Estimated by a model fitted to DFT

gallium nitride, (Nb_Ga–La_Ga) defect complex by surrogate hybrid DFT (HSE06) (remark: shallow levels aren't counted) -> (+/2+) charge transition level above the VBM 2.14 eV
gallium arsenide, (Fe_i–Cl_As) defect complex by surrogate hybrid DFT (HSE06) (remark: shallow levels aren't counted) -> (0/+) charge transition level above the VBM 0.87 eV
β-Si3N4 [P63/m], Sn on Si's site next to Te on N's site by ML-hybrid DFT (HSE06) (remark: shallow levels aren't counted) -> (+/2+) charge transition level above the VBM 0.51 eV
β-silicon carbide, interstitial vanadium next to bismuth at the silicon position by ML-estimated hybrid DFT (HSE06) (remark: shallow levels aren't counted) -> (2+/3+) charge transition level above the VBM 0.68 eV
zinc-blende ZnSe [F-43m], Mg on Zn's site next to P on Zn's site by surrogate hybrid DFT (HSE06) (remark: shallow levels aren't counted) -> (-/+) charge transition level above the VBM 1.78 eV
monoclinic ZrO2 [P21/c], As on O's site next to interstitial O by ML-hybrid DFT (HSE06) (remark: shallow levels aren't counted) -> (3-/-) charge transition level above the VBM 3.33 eV
Si2N2O [Cmc21], interstitial Cu next to interstitial K by estimated hybrid DFT (HSE06) (remark: shallow levels aren't counted) -> (2+/3+) charge transition level above the VBM 0.15 eV
cuprite (cuprous oxide), (Cl_O–Cl_O) defect complex by estimated hybrid DFT (HSE06) (remark: shallow levels aren't counted) -> (0/2+) charge transition level above the VBM 0.86 eV